| compound | space group | system | method | remark | donor level (+/0) above E_v [eV] |
|---|---|---|---|---|---|
| SnSr2S3 | C2/c, No. 15 | indium at the strontium position | ML-DFT-HSE06 | further charges may be stable | 1.0 |
| VMn7Si16O40 | P1, No. 1 | aluminum at the manganese position | ML-DFT-HSE06 | further charges may be stable | 2.8 |
| La2Ag2O2TeSe | P4mm | F on Se's site | ML-r2SCAN with HSE06 band edges | further charges may be stable | 0.9 |
| HgLa2BaS5 | I4/mcm, No. 140 | antisite lanthanum on the barium sublattice | ML-DFT-HSE06 | further charges may be stable | 2.1 |
| Ga7ScP8 | Cm, No. 8 | europium at the scandium position | ML-DFT-HSE06 | further charges may be stable | 0.0 |
| I2Ge | Fm-3m, No. 225 | vacancy on the germanium sublattice | ML-DD-RSH-CAM | further charges may be stable | 0.3 |
| PdCa2O4 | Pbam, No. 55 | lanthanum at the calcium position | ML-DD-RSH-CAM | further charges may be stable | 2.2 |
| Mo2O11P2 | Pnma, No. 62 | rhenium at the molybdenum position | ML-r2SCAN with HSE06 band edges | further charges may be stable | 2.5 |
| double perovskite WMgCa2O6 | - | vanadium at the magnesium position | ML-r2SCAN with HSE06 band edges | further charges may be stable | 3.8 |
| SnSi2O5 | Pna21, No. 33 | silicon self-interstitial | ML-r2SCAN with HSE06 band edges | further charges may be stable | 2.9 |
| In2NiTeS5 | P1 | Cl on S's site | ML-r2SCAN+rVV10 with HSE06 band edges | further charges may be stable | 1.0 |
| CdC4N2H4Cl2 | C2/m, No. 12 | oxygen at the chlorine position | ML-r2SCAN+rVV10 with HSE06 band edges | further charges may be stable | 0.8 |
| BaZnSiO3F2 | Pc, No. 7 | antisite oxygen on the fluorine sublattice | ML-r2SCAN with HSE06 band edges | further charges may be stable | 0.8 |
| CaRa2P2 | Ibam, No. 72 | calcium self-interstitial | ML-r2SCAN+rVV10 with HSE06 band edges | further charges may be stable | 1.5 |
| CdSiAs2 | I-42d, No. 122 | antisite cadmium on the arsenic sublattice | ML-DD-RSH-CAM | further charges may be stable | 1.0 |
| Sr2Ge3O8 | C2/m, No. 12 | antisite germanium on the strontium sublattice | ML-DD-RSH-CAM | further charges may be stable | 3.3 |
| MgSiP2 | Pna21, No. 33 | zinc at the magnesium position | ML-DFT-HSE06 | further charges may be stable | 0.0 |
| Cd2HgSeS2 | Cmc21, No. 36 | indium at the cadmium position | ML-r2SCAN+rVV10 with HSE06 band edges | further charges may be stable | 1.4 |
| Mg5OS4 | I-4m2, No. 119 | cobalt at the magnesium position | ML-DFT-HSE06 | further charges may be stable | 0.8 |
| ScBi2Li3S6 | C2/m, No. 12 | chlorine at the sulfur position | ML-DFT-HSE06 | further charges may be stable | 2.1 |
| Bi2InO4I | P4/mmm, No. 123 | hydrogen interstitial | ML-DFT-HSE06 | further charges may be stable | 2.1 |
| CaSe | Fm-3m | F on Se's site | ML-r2SCAN+rVV10 with HSE06 band edges | further charges may be stable | 2.9 |
| BiNbO4 | P-1 | N on O's site | ML-DFT-HSE06 | further charges may be stable | 1.0 |
| Bi2PrS4I | P321, No. 150 | vacancy on the iodine sublattice | ML-r2SCAN with HSE06 band edges | further charges may be stable; 4f levels left out | 2.0 |